Surrogate-model predictions (not calculations)

Crystal	Space group	Case	Functional	Remark	Result
Ta (110) in contact with ZnF<sub>2</sub> (100) (rutile type)	-	-	ML-r2SCAN+rVV10	this method failed a lab check	separation work 2.2 J/m²
arsenene monolayer contacted by Tl (10-10)	-	-	ML-r2SCAN+rVV10	-	unrelaxed work of separation W<sub>sep</sub> 0.4 J/m²
C<sub>11</sub>H<sub>10</sub>O<sub>5</sub>	No. 4	-	ML-DFT-HSE06	-	high-frequency dielectric constant 2.7
Sr<sub>2</sub>AgGa	No. 38	-	ML-DFT-r2SCAN	-	estimated electronic band gap 0.0 eV
P213 RuGe(100) on I-42d CuGaSe2(101)	-	-	ML-r2SCAN+rVV10 with HSE06 band edges	-	VBO (RuGe − CuGaSe<sub>2</sub>) 0.5 eV
BaY<sub>2</sub>Si<sub>2</sub>O<sub>7</sub>F<sub>2</sub>	No. 2	-	ML-r2SCAN+U	-	estimated electronic band gap 5.8 eV
KSc<sub>3</sub>O<sub>4</sub>(105) slab	No. 139	-	ML-r2SCAN+rVV10	-	surface formation energy 0.9 J/m²
Co<sub>3</sub>Ta gate on amorphous SiO<sub>2</sub>	-	-	ML-DFT-r2SCAN	a learned potential made the glass	unrelaxed work of separation 1.4 J/m²
Ta<sub>2</sub>Zn<sub>4</sub>Bi<sub>12</sub>Ir<sub>3</sub>O<sub>36</sub>(21-1) slab	No. 5	from the bulk band edges	ML-DFT-HSE06	-	IP 6.3 eV
BaPdZnGa<sub>2</sub>	No. 44	-	ML-DFT-r2SCAN	-	compression modulus 59 GPa
Na<sub>4</sub>(O<sub>2</sub>)<sub>9</sub>	No. 14	-	ML-DFT-r2SCAN	without LO-TO splitting	maximum zone-center phonon frequency (no LO-TO splitting) 1440 cm^-1
Sc3InS	P31m	Sc migration by the interstitial mechanism, path: the easiest	ML-r2SCAN+rVV10 on a learned potential's paths	-	diffusion barrier 0.7 eV